Surrogate-model predictions

monoclinic HfO2, mobile interstitial Mg, q = 0 | ML-estimated r2SCAN | activation energy for migration: 2.23 eV
SiC (P63mc), +3 state of the Cr interstitial, 4H | ML-HSE06 | migration barrier: 3 eV